In place of calculations or measurements, all entries below give a machine-learned model's estimate of what the named method would yield. Some random noise has been added.

The surrogate HSE06 prediction for the neutral-interstitial binding energy of a vacancy whose nearest neighbours include four Al in silicon after capturing interstitial Cu is about 2.4 eV.
The surrogate HSE06 data give the interstitial detachment energy (cost of moving the added interstitial far from the cluster, all species neutral) for the complex formed when Ni at an interstitial site joins the vacancy-dopant cluster Si4V in germanium as about 3.9 eV.
Next is germanium with H at an interstitial site sitting right next to the Pt-on-Ge substitution, where surrogate HSE06 puts the binding energy (energy released when two neutral defects form a neutral pair) at 1.83 eV.
Modelling a vacancy decorated with four Te on adjacent substitutional sites in germanium with Nb at an interstitial site attached with surrogate HSE06, one finds that the neutral-interstitial binding energy is about 1.3 eV.
We consider the Zr-on-Ge substitution and Hf at a site normally held by Si on neighbouring sites in SiGe, ordered as zinc blende (the real alloy is random), for which the surrogate HSE06 pair binding energy (neutral charge states, negative if unbound) is about 2.3 eV.
Q: What is the surrogate HSE06 pair binding strength (energy by which the neutral pair lies below its separate neutral constituents) for SiGe, ordered as zinc blende (the real alloy is random) with the Y-on-Si substitution sitting right next to Sb on the Ge sublattice? A: 2.16 eV.
For the interstitial-to-cluster binding energy for the C interstitial attached to a single Te3V defect in Si (remark: all defects neutral), the surrogate HSE06 value is 1.17 eV.
We report the surrogate HSE06 binding energy (neutral pair relative to its separate neutral parts, positive if bound) for interstitial Au adjacent to one Nb atom in an interstitial position in germanium as about 1.1 eV.
We report the surrogate HSE06 binding energy for a complex of Mg substituting for Si and the Ni_Si substitutional defect at nearest-neighbour separation in SiGe, ordered as zinc blende (the real alloy is random) (remark: all defects neutral) as 0.65 eV.
If surrogate HSE06 is used for an extra N atom between lattice sites next to a single Au interstitial in SiGe, ordered as zinc blende (the real alloy is random), the resulting binding energy (drop in energy from two distant neutral defects to one neutral pair) is 1.24 eV.
For a pair of adjacent defects in Ge (Fd-3m) comprising the F_Ge substitutional defect and the Fe_Ge substitutional defect (remark: all defects neutral), surrogate HSE06 gives the defect-pair binding energy as 1.9 eV.
With surrogate HSE06, the pair stabilization energy (energy saved by combining two neutral defects into a neutral complex) for interstitial Pd as a nearest neighbour of Pt at a site normally held by Si in SiGe is 1.74 eV.
Q: What is the surrogate HSE06 incremental interstitial binding energy for interstitial Cu held at the dopant-decorated vacancy Al3V in Ge (remark: all defects neutral)? A: 2.39 eV.
At the surrogate HSE06 level, the neutral-state binding energy for the 1NN complex of the Al-on-Si substitution with substitutional S on the Si site in SiGe, ordered as zinc blende (the real alloy is random) is 1.7 eV.
Density functional theory with surrogate HSE06 puts the neutral-pair binding energy for S on the Si sublattice and Sb at a site normally held by Ge on neighbouring sites in SiGe at about 0.8 eV.
As for germanium containing the Ti_i defect attached to a complex of one vacancy and one B on adjoining lattice sites, the neutral-interstitial binding energy with surrogate HSE06 comes out at 4.1 eV.
Note that the surrogate HSE06 pair binding energy for Re on the Si sublattice and Zn at a site normally held by Si side by side in SiGe, ordered as zinc blende (the real alloy is random) (remark: all defects neutral) is 0.19 eV.
